Within ML-DFT-r2SCAN, RhZn₅ (C2/m) is found to have an elastic constant (C33) of 187 GPa.

ErSn₂Ga₂ (I4/mmm) was studied in ML-DFT-r2SCAN, where its elastic constant (C33) equals 95 GPa.

La₃NdSb₂Pd₆ (P2₁2₁2₁) was studied in ML-DFT-r2SCAN, where its elastic constant (C33) equals 130 GPa.

Within ML-DFT-r2SCAN, SmCuIr (Pnma) is found to have an elastic constant (C33) of 176 GPa.

Within ML-DFT-r2SCAN, HfTi₂IrAu₂Al₃ (Amm2) is found to have an elastic constant (C33) of 242 GPa.

Nb5Si2Te (I4/mcm) was studied in ML-DFT-r2SCAN, where its elastic constant (C33) equals 288 GPa.

Na3RuGa3Ge2 (P-62m) was studied in ML-DFT-r2SCAN, where its elastic constant (C33) equals 97 GPa.

Within ML-DFT-r2SCAN, Ca2Sr (P4/mmm) is found to have an elastic constant (C33) of 20 GPa.

Y₂₄Cu₇RuO₄₈ (P1) was studied in ML-r²SCAN+U, where its elastic constant (C33) equals 237 GPa.

La₄Mn₂In₅ (C2/m) was studied in ML-DFT-r2SCAN, where its elastic constant (C33) equals 84 GPa.

MoNiAl (P21/m) was studied in ML-DFT-r2SCAN, where its elastic constant (C33) equals 344 GPa.

Within ML-DFT-r2SCAN, Ti₄AuC₃ (P6₃/mmc) is found to have an elastic constant (C33) of 352 GPa.

Within ML-DFT-r2SCAN, Ba₂La₂ZnW₂O₁₂ (R-3) is found to have an elastic constant (C33) of 159 GPa.

V₄SiH₁₁C₁₇N₂ (P-1) was studied in ML-r²SCAN+rVV10, where its elastic constant (C33) equals 70 GPa.

Ti₂MgZnO₆ (R-3) was studied in ML-r²SCAN+U, where its elastic constant (C33) equals 229 GPa.

HfS₅ (Cmcm) was studied in ML-r²SCAN+rVV10, where its elastic constant (C33) equals 101 GPa.

Within ML-DFT-r2SCAN, Ti₃Al (P4/mmm) is found to have an elastic constant (C33) of 161 GPa.

Within ML-DFT-r2SCAN, CrPd3Au2 (Cmmm) is found to have an elastic constant (C33) of 198 GPa.

NpAgBi₃P₂S₁₁ (P-1) was studied in ML-r²SCAN+rVV10, where its elastic constant (C33) equals 51 GPa.

BaCaZnSbN (Cmc2₁) was studied in ML-r²SCAN+rVV10, where its elastic constant (C33) equals 82 GPa.

Pd₂P (P-62m) was studied in ML-DFT-r2SCAN, where its elastic constant (C33) equals 188 GPa.

Within ML-DFT-r2SCAN, Ni₃B (R-3c) is found to have an elastic constant (C33) of 326 GPa.

Within ML-r²SCAN+rVV10, LiBi₃Se₅ (C2/m) is found to have an elastic constant (C33) of 59 GPa.

Sr₂ZnPd₄Al₃ (P2₁/m) was studied in ML-DFT-r2SCAN, where its elastic constant (C33) equals 107 GPa.